These notes report only estimates from a machine-learned model of what the named methods would give, not calculations or measurements. Some random noise has been added.

The table lists the ML-DFT-r2SCAN interface segregation energy (lowest-energy interface site minus semiconductor bulk site) for an extra fluorine atom between lattice sites at the interface that Si(110) forms with VGe2 (remark: an idealized interface) as -1.1 eV.
Our ML-DFT-r2SCAN estimate of the dopant segregation energy (positive if the dopant prefers the semiconductor interior to every interface site) for the TaNi2Ga/Si(110) interface with one tungsten atom in an interstitial position (remark: an idealized interface) is -2.7 eV.
The binding energy (positive if they attract) (between neutral defects) obtained with ML-DFT-HSE06 for interstitial Pt next to interstitial Pt in wurtzite BeO (P63mc) is 3.4 eV.
Within the ML-DFT-r2SCAN approximation, the segregation energy for an extra niobium atom between lattice sites in the interfacial region of amorphous Ta0.7Ga0.3O2.2/Si(001) (remark: an idealized interface; a learned potential made the glass) takes the value -0.4 eV.
When Ag(111) in contact with molybdenum disilicide-type WSi2(001) across an interface containing an amount of sulfur equivalent to 0.17 ML (remark: this method has passed no lab check, and failed one on pairs that react) is treated with ML-r2SCAN+rVV10, the film-substrate work of separation (including relaxation, with the impurity remaining on the surface where it is more stable) is 1.5 J m-2.
For a defect pair of a bismuth substitutional and a rhenium substitutional in α-Ge, ML-DFT-HSE06 gives the E_b (positive means attraction) for neutral pair from neutral constituents as 1.2 eV.
For the Cd-Pt pair (Cd_Ga–Pt_i) in monoclinic gallium oxide, the binding energy (positive if they attract) (between neutral defects) at the ML-DFT-HSE06 level of theory is about 3.8 eV.
For an extra scandium atom between lattice sites at the plane of contact between VN and Si(110) (remark: an idealized interface), the bulk-to-interface transfer energy (dopant energy at the best interface site minus that in the semiconductor) expected from ML-DFT-r2SCAN is about -1.4 eV.
The ML-DFT-r2SCAN value of the segregation energy per dopant atom for one sodium atom in an interstitial position sitting between the amorphous Zr0.9Al0.1O1.95 film and the Si(001) surface (remark: an idealized interface; a learned potential made the glass) is -3.31 eV.
Density functional theory with ML-DFT-HSE06 puts the E_b (positive if bound) for neutral defects for the Sb-Pt pair (Sb_N–Pt_i) in BN (#216) at 2.02 eV.
Note on the aluminum-on-Si substitution sitting between the Ti film and the Si(110) surface (remark: an idealized interface): segregation energy per dopant atom with ML-DFT-r2SCAN is -1.7 eV.
We consider the Ag_i-P_Cd associate in cubic CdTe, for which the ML-DFT-HSE06 association energy (neutral defects, energy cost of separating the pair) is 1.1 eV.
[ML-DFT-r2SCAN] The interfacial segregation energy for bismuth at a site normally held by Ge at the buried interface of Gd3Si5 (AlB2 type with ordered vacancies)-covered Ge(111) (remark: an idealized interface) is -1.3 eV.
The binding energy (positive if they attract) (between neutral defects) that ML-DFT-HSE06 assigns to S on Se's site next to interstitial Ni in 2H-WSe2 (P63/mmc) is 0.19 eV.
For the oxygen interstitial trapped by a cluster of three B substituted next to a vacancy in Si, ML-DFT-HSE06 gives the interstitial detachment energy (cost of moving the added interstitial far from the cluster, all species neutral) as 1.9 eV.
Our ML-DFT-HSE06 estimate of the binding energy of the complex (> 0 is attractive) for neutral defects for a complex of a tellurium atom occupying an oxygen lattice site and a tin atom occupying a magnesium lattice site in rock-salt MgO is -0.3 eV.
The ML-DFT-HSE06 binding energy of the complex for neutral defects (positive if bound) for the complex formed by a vanadium substitutional and a tungsten substitutional in Ge is 1.7 eV.
